Properties predicted by machine learning for possibly hypothetical materials (not first-principles results).

ML-r2SCAN predicts that the (21-1) surface of GaAl3O6 (P21) has a valence band maximum below the vacuum level of 7.10 eV.